Machine-learning estimates, not calculations

The nearest-neighbour configuration of Na at a site normally held by Zr and the H interstitial in monoclinic ZrO2 in P21/c was studied in surrogate HSE06, where its complex binding energy for total charge 0 equals 0.78 eV. Within ML-HSE06, substitutional S on the Ge site next to an extra Na atom between lattice sites in germanium (remark: shallow levels aren't counted) is found to have a location of ε(+1/-1) above the valence band edge of 0.72 eV. Within ML-HSE06, Sc on C's site next to interstitial O in 4H-SiC in P63mc (remark: shallow levels aren't counted) is found to have a +2/+1 charge-state transition energy above the VBM of 0.59 eV. Within ML-predicted HSE06, Cl on O's site next to P on O's site in β-Ga2O3 is found to have a reaction energy gain for Cl_O(+1) + P_O(+1) → Cl_O–P_O(+2) of -0.13 eV. Within estimated HSE06, interstitial nitrogen beside an iron atom at an interstitial site in C in Fd-3m is found to have a binding energy (attraction positive) for Fe_i(+1) + N_i(0) → Fe_i–N_i(+1) of 2.98 eV. Within estimated HSE06, a complex of Be substituting for Mo and Te substituting for S in molybdenite (MoS2) in P63/mmc is found to have a reaction energy gain for Be_Mo(-3) + Te_S(0) → Be_Mo–Te_S(-3) of 0.49 eV. Zr migration by the interstitial mechanism in Si2N2O in Cmc21 (orthorhombic, charge +4) was studied in surrogate HSE06, where its kinetic barrier to long-range diffusion equals 1.61 eV. Substitutional Ba on the Si site next to substitutional Be on the Si site in low quartz (SiO2) was studied in ML-estimated HSE06, where its binding energy (positive if they attract) (between neutral defects) equals 3.86 eV. Within ML-predicted HSE06, the C_N-C_i complex in wurtzite GaN (remark: shallow levels aren't counted) is found to have a ε(0/-1) above the valence band maximum of 2.7 eV. Within ML-r2SCAN, Y atom at an interstitial site, q = +3 in HfO2 (monoclinic) is found to have a diffusion barrier of 2.27 eV. The Ni_i-O_i pair in zinc-blende GaP was studied in surrogate HSE06, where its binding energy with pair and constituents neutral equals 0.37 eV. Within surrogate HSE06, P on Hf's site next to interstitial F in Hf0.5Zr0.5O2 in hafnia's polar orthorhombic form, with Hf and Zr in alternate (001) planes (remark: shallow levels aren't counted) is found to have a transition level above valence band (0/-2) of 4.41 eV.